## Cu1 Sr2 Zn3 (space group Fmmm, No. 69)
ML-DFT (r2SCAN) results
average interband contribution to Im(ε) in the 800–2500 nm range: 24.9

## Ag5 B1 Ni1 Pd12 Zn5 (space group P-42m, No. 111)
ML-DFT (r2SCAN) results
average interband contribution to Im(ε) in the 800–2500 nm range: 44.2

## Ag3 Fe2 Ga2 (space group C2/m, No. 12)
ML-DFT (r2SCAN) results
average interband contribution to Im(ε) in the 800–2500 nm range: 40.2

## MnFe2CoTe2O2 (space group P21/m)
ML-DFT (r2SCAN) results
average interband contribution to Im(ε) in the 800–2500 nm range: 7.5

## C1 Cu1 Mg1 Rh2 (space group P4/mmm, No. 123)
ML-DFT (r2SCAN) results
average interband contribution to Im(ε) in the 800–2500 nm range: 21.3

## Bi1 Ga6 N1 (space group R-3, No. 148)
ML-DFT (r2SCAN) results
average interband contribution to Im(ε) in the 800–2500 nm range: 48.4

## Bi4 Ni2 Sc1 Sr1 (space group P2/m, No. 10)
ML-r²SCAN+rVV10 results
average interband contribution to Im(ε) in the 800–2500 nm range: 33.0

## Ba4Zn2NiSb8Ir11 (space group P-43m)
ML-DFT (r2SCAN) results
average interband contribution to Im(ε) in the 800–2500 nm range: 30.4

## Rh4 Sc1 Si2 Ta1 (space group Amm2, No. 38)
ML-DFT (r2SCAN) results
average interband contribution to Im(ε) in the 800–2500 nm range: 21.9

## Cr1 Fe2 In1 Nb1 Rh2 (space group P4/mmm, No. 123)
ML-DFT (r2SCAN) results
average interband contribution to Im(ε) in the 800–2500 nm range: 45.2

## Cu1 Ge1 Si1 Ti1 (space group P4/nmm, No. 129)
ML-DFT (r2SCAN) results
average interband contribution to Im(ε) in the 800–2500 nm range: 29.6

## Ag2 Ca3 Y1 (space group P4/mmm, No. 123)
ML-DFT (r2SCAN) results
average interband contribution to Im(ε) in the 800–2500 nm range: 31.1